Rough figures, taken from calculations and perturbed at random.

For diffusion of the Si_Al-V_Al complex in θ-Al2O3 (-2 charge state), the upper bound on the 3D migration barrier at the approximate r2SCAN level of theory is about 3.76 eV.
If you need the association energy (neutral pair from neutral constituents, energy cost of separating the pair) for Mo on In's site next to Sn on In's site in bixbyite In2O3 (Ia-3), approximate HSE06 gives -0.07 eV.
Modelling B migration by the interstitial mechanism in HfO2 (Pca21, polar orthorhombic, charge -1) with approximate r2SCAN, one finds that the (0 1 0) in-plane migration barrier (upper bound) is about 1.80 eV.
The approximate r2SCAN value of the change in the band offsets of Al0.25Ga0.75As relative to GaAs for P substituting for As at the Al0.25Ga0.75As/GaAs(001) heterointerface (1.56×10¹⁴ per cm²) is -0.01 eV.
The approximate r2SCAN functional places the energy barrier for three-dimensional migration for Fe diffusing interstitially in zinc-blende BAs (neutral, unpaired electrons: 2) at about 1.74 eV.
Based on approximate r2SCAN, the (−3/−4) CTL above the VBM for the C–Cl complex (CAl–ClO) in α-Al2O3 (R-3c, no. 167) (remark: C_Al–Cl_O(-3) has rearranged away from the named sites; C_Al–Cl_O(-4) can rearrange into a lower defect; C_Al–Cl_O(-4) has rearranged away from the named sites; C_Al–Cl_O(-4) may not be converged; C_Al–Cl_O can rearrange into a lower defect) is estimated at about 5.57 eV.
We consider the S-for-As or S-for-P substitution at the heterointerface of In0.5Al0.5As on (001)-oriented InP (1.43×10¹⁴ per cm²), for which the approximate HSE06 energy to transfer the dopant from the In0.5Al0.5As interior to the interface is about -0.05 eV.
For the crystalline HfTiC2/amorphous Al2O3 interface, interfacial oxygen 7 nm⁻² (remark: a learned potential made the glass), approximate r2SCAN gives the unrelaxed work of adhesion as 2.19 J/m2.
When S substituting for N at the In0.25Ga0.75N/GaN(0001) heterointerface (2.85×10¹⁴ per cm²) is treated with approximate r2SCAN, the ΔE (substituting for N in bulk GaN, relative to the main interface site) is 0.50 eV.
At the approximate HSE06 level, the energy barrier for three-dimensional migration for Be diffusing interstitially in zinc-blende ZnTe (+2 charge state) is 0.6 eV.
The approximate HSE06 functional places the association energy (Fermi energy at the valence band edge, energy cost of separating the pair) for Cl on S's site next to Cl on S's site in zinc-blende ZnS (F-43m) at -0.4 eV.
Our approximate r2SCAN estimate of the interface segregation energy E_seg with respect to bulk Ge for Sb_Ge or Sb_Si at the Ge/Si0.25Ge0.75(001) heterointerface (1.59×10¹⁴ per cm²) (remark: the alloy is an ordered stand-in) is about 0.0 eV.
The approximate r2SCAN+rVV10 with HSE06 band edges data give the ΔE_v (PtTeS relative to MoTeSe) for a MoTeSe/PtTeS van der Waals heterostructure (remark: this method failed a lab check: barrier for holes) as -0.42 eV.
